All values below are estimates from a machine-learned model of what the named method would give, not calculations or measurements. Some random noise has been added.

For the relaxed interfacial work of separation of the W(110)/Mo-ended Mo2B(001) (CuAl2 structure) interface with an amount of C equivalent to 2/3 ML (remark: this method has passed no lab check, and failed one on pairs that react), ML-predicted r2SCAN+rVV10 yields 5.8 J/m2.
For the relaxed separation energy per unit area of Pd(111) on PtCoO2(11-20) (delafossite structure) with F at 0.61 monolayer coverage between them (remark: not checked against measurements), ML-predicted r2SCAN yields 1.8 J/m².
The dopant segregation energy (positive if the dopant prefers the semiconductor interior to every interface site) obtained with ML-predicted r2SCAN for F at an interstitial site at the plane of contact between Gd and SiGe(110) (remark: an idealized interface) is -5.8 eV.
We consider an interstitial Li atom at the boundary between Ge(111) and a film of ScAs (remark: an idealized interface), for which the ML-predicted r2SCAN interfacial segregation energy is -0.23 eV.
For the Cr(110)/VSi-ended V3Si(001) (A15 structure) boundary decorated with B at a coverage of 0.92 ML (remark: not checked against measurements), ML-predicted r2SCAN gives the film-substrate work of separation (including relaxation, with the impurity remaining on the surface where it is more stable) as about 4.79 J/m2.
Note that the ML-predicted HSE06 total binding energy (neutral cluster relative to all its separate neutral parts, positive if bound) for a vacant site bordered by one Se and one B in substitutional positions in germanium is 2.5 eV.
We report the ML-predicted r2SCAN dopant segregation energy (positive if the dopant prefers the semiconductor interior to every interface site) for Te on the Si sublattice at the CaGe (CrB type)/Si(001) interface (remark: an idealized interface) as -2.7 eV.
ML-predicted r2SCAN+rVV10 separation energy per unit area (after relaxation, impurity kept on the side that minimizes the energy) for ZrO2(100) (polar orthorhombic hafnia structure) coated with Rh(001), with C at a coverage of 0.85 ML at the boundary (remark: this method failed a lab check: a work of adhesion's change between two substrates): 0.63 J/m2.
Modelling Au at an interstitial site in the first coordination shell of an interstitial Ag atom in α-quartz SiO2 with ML-predicted HSE06, one finds that the pair dissociation energy (energy needed to split the neutral pair into isolated neutral defects) is 3.16 eV.
For the Be_Si substitutional defect in the interfacial region of YGa6/Si(111) (remark: an idealized interface), ML-predicted r2SCAN gives the dopant segregation energy (positive if the dopant prefers the semiconductor interior to every interface site) as -1.2 eV.
Q: What is the ML-predicted HSE06 association energy (energy released on pairing, with all species neutral) for P on the Si sublattice as a nearest neighbour of the Nb interstitial in Si? A: 0.71 eV.
The ML-predicted r2SCAN solute segregation energy (energy with the dopant at its preferred interface site less that with it in the semiconductor) for interstitial Pd at the junction of Zn and Si(111) (remark: an idealized interface) is -1.8 eV.
If ML-predicted HSE06 is used for the first-neighbour pair formed by an extra N atom between lattice sites and Ca at a site normally held by Si in SiGe, the resulting neutral complex binding energy is 1.2 eV.
The ML-predicted HSE06 number for the pair binding energy (neutral charge states, negative if unbound) of interstitial Zn directly beside a single H interstitial in zinc-blende GaP is 1.6 eV.
For the Mo(110)-on-rhombohedral perovskite-type LaAlO3(10-14) interface carrying S at 0.75 monolayer coverage (remark: not checked against measurements), the ML-predicted r2SCAN film-substrate work of separation (including relaxation, with the impurity remaining on the surface where it is more stable) is 0.26 J/m2.
Turning to the Au2Ga/Si(001) heterointerface hosting substitutional Zn on the Si site (remark: an idealized interface), the ML-predicted r2SCAN interface segregation energy (referenced to the dopant inside the semiconductor, negative if the best interface site attracts it) amounts to -1.18 eV.
This section concerns N on a host lattice site at the buried interface of ZrGe2-covered Ge(110) (remark: an idealized interface), whose interfacial segregation energy (energy at the preferred interface site, taking the semiconductor interior as zero) in ML-predicted r2SCAN is -2.3 eV.
For a defect pair in germanium with Nb on a host lattice site next to a substitutional W atom, the binding energy (cost of moving the two defects far apart, all species neutral) expected from ML-predicted HSE06 is 1.82 eV.
